A fitted model's guesses for known or invented materials (not calculations).

Calculations on Ba3La2TiFe4O15 in R-3m with ML-r2SCAN+U yield a plasma frequency ω_p of 1.72 eV.
With ML-r²SCAN, we obtain for FeTa4S8 in P63/mmc, No. 194 a plasma frequency ω_p of 1.78 eV.
Calculations on MgIr3P2 in C2/m, No. 12 with ML-r²SCAN yield a plasma frequency ω_p of 2.67 eV.
With ML-r²SCAN, we obtain for RbY3Si8 in P-3m1, No. 164 a plasma frequency ω_p of 3.40 eV.
With ML-r²SCAN, we obtain for Pd6Ag5Zn in Cmmm, No. 65 a plasma frequency ω_p of 5.87 eV.
Calculations on Ba2RhIr in R3m, No. 160 with ML-r²SCAN yield a plasma frequency ω_p of 2.44 eV.
With ML-r²SCAN, we obtain for Ti8As2S9 in C2/m, No. 12 a plasma frequency ω_p of 2.72 eV.
Calculations on NbGe6 in P21/c, No. 14 with ML-r²SCAN yield a plasma frequency ω_p of 3.01 eV.
With ML-r²SCAN, we obtain for Ag6Au2Al in C2/m, No. 12 a plasma frequency ω_p of 7.03 eV.
With ML-r²SCAN, we obtain for Ti5Co4In in Imma, No. 74 a plasma frequency ω_p of 2.52 eV.
With ML-r²SCAN, we obtain for MgIn6Co3Pt29Au2 in C2/m a plasma frequency ω_p of 3.34 eV.
Calculations on ZrTaGa4 in Cm, No. 8 with ML-r²SCAN yield a plasma frequency ω_p of 3.83 eV.
With ML-r2SCAN+rVV10, we obtain for Ca2LaY6Sn9Bi18 in C2/m, No. 12 a plasma frequency ω_p of 3.32 eV.
Calculations on MgNiGeIn in F-43m with ML-r²SCAN yield a plasma frequency ω_p of 6.75 eV.
Calculations on Hf2BaRh in Imm2, No. 44 with ML-r²SCAN yield a plasma frequency ω_p of 3.04 eV.
Calculations on Ba2NiO3F in I4mm, No. 107 with ML-r2SCAN+U yield a plasma frequency ω_p of 1.30 eV.
Calculations on LiY2Sn3AsPd7 in Pmmn, No. 59 with ML-r²SCAN yield a plasma frequency ω_p of 3.91 eV.
With ML-r²SCAN, we obtain for Y2Hf4InSn3Ir6 in R-3m a plasma frequency ω_p of 2.45 eV.
With ML-r²SCAN, we obtain for Sc2In in P63/mmc, No. 194 a plasma frequency ω_p of 2.69 eV.
With ML-r2SCAN, from the Fermi surface, we obtain for BaSrGaSi in Amm2, No. 38 an average plasma frequency of 2.02 eV.
Calculations on BaCaZn in Cmcm, No. 63 with ML-r2SCAN, from the Fermi surface yield an average plasma frequency of 2.95 eV.
With ML-r²SCAN, we obtain for RhPdAsGe in F-43m, No. 216 a plasma frequency ω_p of 5.52 eV.
With ML-r²SCAN, we obtain for As6TmTe8 in Fm-3m a Drude plasma frequency calculated with r2SCAN of 4.34 eV.
Calculations on Cu3TeSeS3 in P63/mmc with ML-r²SCAN yield a plasma frequency ω_p of 2.35 eV.